Output of a DFT surrogate (not calculations)

Task: estimate the ML-DFT-r2SCAN result for the (100) facet of triclinic CdGeP2 [P-1].
Answer: ionization energy 5.27 eV

Q: What does ML-r²SCAN+U+rVV10 give for monoclinic NiS3O9 [Cc]?
A: The shear modulus is 15.6 GPa.

Task: estimate the ML-r²SCAN+rVV10 result for triclinic In3AsS6 [P-1] (remark: without LO-TO splitting).
Answer: highest zone-center phonon frequency 375 cm-1

Task: estimate the ML-r²SCAN+rVV10 result for a-Ta0.5Zr0.43Lu0.07O2.21 (remark: a learned potential made the glass).
Answer: formation energy -3.34 eV/atom

Q: What does ML-DFT-r2SCAN give for AlGaN2(10-10) contacted by MgPd?
A: The interface energy is 1.43 J/m².

Q: What does ML-r²SCAN+rVV10 give for the (130) facet of orthorhombic WMg3N4 [Pmc2_1]?
A: The ionization energy is 4.83 eV.

Task: estimate the ML-r²SCAN+rVV10 result for tetragonal Ga2AgAsSe2 [I-4m2].
Answer: mean lattice thermal conductivity with one isotope of each element at 300 K by the Boltzmann equation in r2SCAN 1.71 W/(m K)

Task: estimate the ML-r²SCAN+U result for CaMnP2O7 [P21/c].
Answer: hole mass 24.6 m_e

Q: What does ML-DFT-r2SCAN give for the (010) facet of orthorhombic Al2MgSe4 [Pnma]?
A: The surface energy is 0.51 J/m2.

Task: estimate the ML-DFT-HSE06 result for SrCo2O4 [Fd-3m].
Answer: electronic permittivity 4.95

Q: What does an ML model of the study of adsorption in HSE06+D4 (starting from r²SCAN's structures) give for the (111) facet of cubic Mn3Cr13 [Im-3m]?
A: The adsorption energy of H by HSE06+D4 is -0.94 eV.

Q: What does ML-DFT-HSE06 give for monoclinic MoSSi [P2_1/c]?
A: The estimated band gap is 0.00 eV.

Q: What does ML-r²SCAN on a learned potential's paths give for O vacancy migration in orthorhombic SrBa2O3 [Pmmm] (ion charge: -2, path: the easiest)?
A: The migration barrier is 0.73 eV.

Q: What does ML-r²SCAN+rVV10 give for a film of CsHgF3(110) on CuInS2(110) (remark: this method failed a lab check)?
A: The work of separation is 0.96 J/m².

Q: What does ML-HSE06+D3 give for hexagonal SrBr2 [P6_3/mmc]?
A: The estimated band gap is 5.19 eV.

Q: What does ML-DFT-r2SCAN give for a dilute Al impurity in fcc Ru?
A: The heat of solution from its element is -0.97 eV.

Q: What does ML-r²SCAN+rVV10 with HSE06 band edges give for the Li_Cd defect in rhombohedral Cd4SeS3 [R3m] (remark: further charges may be stable)?
A: The transition level above valence band (0/-1) is 0.12 eV.

Task: estimate the ML-DFT-r2SCAN result for the (101) facet of monoclinic AlScDy2O6 [P2_1/c] (from the bulk band edges) (remark: 4f levels left out).
Answer: ionization energy 5.86 eV

Task: estimate the ML-DFT-r2SCAN result for the (0001) facet of trigonal AlFe8Ta3 [P3m1].
Answer: surface energy 2.43 J/m2

Q: What does ML-DFT-HSE06 give for monoclinic NbHfNa3Si3O12 [Cc] (remark: without LO-TO splitting)?
A: The highest zone-center phonon frequency is 1132 cm-1.

Task: estimate the ML-DFT-r2SCAN result for monoclinic GaZnLiN2 [P2_1/c] (at 300 K).
Answer: isotopically pure lattice thermal conductivity 9.9 W/(m K)

Task: estimate the ML-r²SCAN+rVV10 result for monoclinic B3AlN4 [Pm].
Answer: shear modulus 199 GPa

Q: What does ML-DFT-HSE06 give for orthorhombic Sn13Ti4Pb3 [Pmma]?
A: The estimated band gap is 0.00 eV.

Q: What does ML-DD-RSH-CAM give for the Cr_Mg defect in tetragonal AlMg2AgSe4 [I-42m] (remark: further charges may be stable)?
A: The transition level above valence band (+1/0) is 0.79 eV.